Estimated by a model fitted to DFT

Task: estimate the estimated HSE06 result for the zirconium vacancy adjacent to the zirconium vacancy (V_Zr–V_Zr) in baddeleyite (ZrO2).
Answer: E_b (V_Zr^1- + V_Zr^1- -> (V_Zr–V_Zr)^2-, > 0 is attractive) 1.49 eV

Task: estimate the surrogate HSE06 result for the hafnium vacancy adjacent to the sodium interstitial (V_Hf–Na_i) in monoclinic HfO2 (P2_1/c, #14).
Answer: E_b (V_Hf^1+ + Na_i^1+ -> (V_Hf–Na_i)^2+, > 0 is attractive) 1.48 eV

Q: What does estimated HSE06 give for tellurium on the oxygen site adjacent to the oxygen vacancy (Te_O–V_O) in cubic Sc2O3 (Ia-3, #206) (remark: shallow levels aren't counted)?
A: The (1+/0) defect level above the top of the valence band is 4.31 eV.

Task: estimate the ML-predicted HSE06 result for an aluminum antisite on the oxygen site adjacent to the hydrogen interstitial (Al_O–H_i) in alpha-Al2O3 (R-3c, #167).
Answer: E_b (E_F at the CBM, > 0 is attractive) 0.37 eV

Q: What does ML-estimated HSE06 give for interstitial vanadium (V, which isn't a vacancy) next to interstitial vanadium (V, which isn't a vacancy) in wurtzite ZnO (P63mc)?
A: The E_b (vanadium_i^2+ + vanadium_i^2+ -> (vanadium_i–vanadium_i)^4+, > 0 is attractive) is -1.13 eV.

Q: What does ML-HSE06 give for Cl on O's site next to interstitial vanadium (V, which isn't a vacancy) in Si2N2O (Cmc21) (remark: shallow levels aren't counted)?
A: The (1+/0) defect level above the top of the valence band is 3.81 eV.

Q: What does ML-r2SCAN give for Sn_i diffusion in Si (q=+1)?
A: The migration barrier is 1.13 eV.

Task: estimate the estimated HSE06 result for Be on B's site next to Cl on N's site in h-BN (P63/mmc).
Answer: E_b (Be_B^1- + Cl_N^0 -> (Be_B–Cl_N)^1-, > 0 is attractive) 1.2 eV

Q: What does estimated HSE06 give for tantalum on the hafnium site adjacent to tungsten on the hafnium site (Ta_Hf–W_Hf) in monoclinic ordered Hf0.5Zr0.5O2 (Pc, #7) (an ordered alloy)?
A: The E_b (Ta_Hf^0 + W_Hf^0 -> (Ta_Hf–W_Hf)^0, > 0 is attractive) is 0.22 eV.

Q: What does estimated HSE06 give for Ag on Si's site next to Ga on Si's site in zinc-blende SiGe (F-43m) (an ordered alloy)?
A: The E_b (E_F at midgap, > 0 is attractive) is -0.04 eV.

Q: What does ML-HSE06 give for boron on the aluminum site adjacent to fluorine on the oxygen site (B_Al–F_O) in rhombohedral perovskite LaAlO3?
A: The E_b (E_F at midgap, > 0 is attractive) is 0.47 eV.

Task: estimate the surrogate HSE06 result for scandium on the silicon site adjacent to zinc on the silicon site (Sc_Si–Zn_Si) in 4H-SiC (P6_3mc, #186).
Answer: E_b (E_F at the VBM, > 0 is attractive) 0.31 eV

Q: What does ML-predicted HSE06 give for tungsten on the gallium site adjacent to tungsten on the gallium site (W_Ga–W_Ga) in GaSb?
A: The E_b (E_F at midgap, > 0 is attractive) is 0.14 eV.

Q: What does ML-HSE06 give for Zr on Ga's site next to interstitial F in wurtzite GaN (P63mc)?
A: The E_b (E_F at the CBM, > 0 is attractive) is 1.04 eV.

Task: estimate the surrogate HSE06 result for Ga on Si's site next to W on Hf's site in HfSiO4 (I41/amd).
Answer: E_b (Ga_Si^0 + W_Hf^2+ -> (Ga_Si–W_Hf)^2+, > 0 is attractive) 0.28 eV

Q: What does ML-HSE06 give for arsenic on the silicon site adjacent to titanium on the silicon site (As_Si–Ti_Si) in beta-Si3N4 (remark: shallow levels aren't counted)?
A: The (3-/4-) defect level above the top of the valence band is 5.67 eV.

Q: What does ML-predicted HSE06 give for calcium on the indium site adjacent to potassium on the indium site (Ca_In–K_In) in cubic In2O3 (remark: shallow levels aren't counted)?
A: The (1-/2-) defect level above the top of the valence band is 1.64 eV.

Task: estimate the estimated HSE06 result for zinc on the gallium site adjacent to the nitrogen interstitial (Zn_Ga–N_i) in GaAs.
Answer: E_b (Zn_Ga^1- + N_i^0 -> (Zn_Ga–N_i)^1-, > 0 is attractive) 0.19 eV

Q: What does ML-predicted HSE06 give for Mo on Ge's site next to interstitial H in rutile GeO2 (P42/mnm) (remark: shallow levels aren't counted)?
A: The (3+/2+) defect level above the top of the valence band is 1.92 eV.

Task: estimate the ML-predicted HSE06 result for titanium on the beryllium site adjacent to the potassium interstitial (Ti_Be–K_i) in wurtzite BeO (remark: shallow levels aren't counted).
Answer: (2+/1+) defect level above the top of the valence band 4.57 eV

Task: estimate the estimated HSE06 result for S on O's site next to Y on Zr's site in ZrSiO4 (I41/amd).
Answer: E_b (S_O^2+ + Y_Zr^1- -> (S_O–Y_Zr)^1+, > 0 is attractive) 0.88 eV

Q: What does ML-HSE06 give for a substitutional bromine impurity adjacent to a substitutional carbon impurity (Br_Ge–C_Ge) in Ge?
A: The E_b (Br_Ge^2+ + C_Ge^0 -> (Br_Ge–C_Ge)^2+, > 0 is attractive) is 0.52 eV.

Q: What does estimated HSE06 give for aluminum on the titanium site adjacent to the vanadium interstitial in tetragonal SrTiO3 (I4/mcm, #140)?
A: The E_b (Fermi level at the host's own trapped hole's level, > 0 is attractive) is 0.44 eV.

Q: What does ML-estimated HSE06 give for magnesium on the gallium site adjacent to sodium on the gallium site (Mg_Ga–Na_Ga) in monoclinic Ga2O3?
A: The E_b (Mg_Ga^1- + Na_Ga^1- -> (Mg_Ga–Na_Ga)^2-, > 0 is attractive) is -0.15 eV.

Q: What does ML-predicted r2SCAN give for titanium-vacancy-assisted migration of titanium-site beryllium in hcp Ti (P6_3/mmc, #194)?
A: The migration barrier is 0.83 eV.

Q: What does estimated HSE06 give for silicon on the oxygen site adjacent to yttrium on the tin site (Si_O–Y_Sn) in tetragonal SnO?
A: The E_b (Si_O^0 + Y_Sn^1+ -> (Si_O–Y_Sn)^1+, > 0 is attractive) is 0.16 eV.

Task: estimate the surrogate HSE06 result for sulfur on the phosphorus site adjacent to the lithium interstitial (S_P–Li_i) in InP.
Answer: E_b (neutral pair from neutral constituents, > 0 is attractive) -0.44 eV

Q: What does estimated HSE06 give for In on Sn's site next to Mg on Sn's site in rutile SnO2 (P42/mnm)?
A: The E_b (E_F at the CBM, > 0 is attractive) is -0.79 eV.

Task: estimate the surrogate HSE06 result for silver on the calcium site adjacent to a fluorine interstitial (Ag_Ca–F_i) in cubic CaF2 (remark: shallow levels aren't counted).
Answer: (1-/2-) defect level above the top of the valence band 3 eV

Task: estimate the ML-estimated HSE06 result for O on C's site next to interstitial K in C (Fd-3m).
Answer: E_b (E_F at the VBM, > 0 is attractive) -0.18 eV

Q: What does ML-estimated r2SCAN give for S migration by the interstitial mechanism in AlAs (F-43m) (zinc-blende, charge 0)?
A: The migration barrier is 1.08 eV.

Q: What does estimated r2SCAN give for Y migration by the vacancy mechanism in TiO2 (I41/amd) (anatase, on Ti's site, paired with a vacancy of Ti, charge -5)?
A: The migration barrier is 2.23 eV.